{"formula": "MoSb2S", "sg": "C2/m", "xc": "ML-r2SCAN meta-GGA", "bulk modulus K [GPa]": 49.7}
{"formula": "triclinic BaAg2GeSe3S", "sg": "#1", "xc": "ML-r²SCAN and r²SCAN+rVV10", "total (electronic + ionic) dielectric constant": 12.2}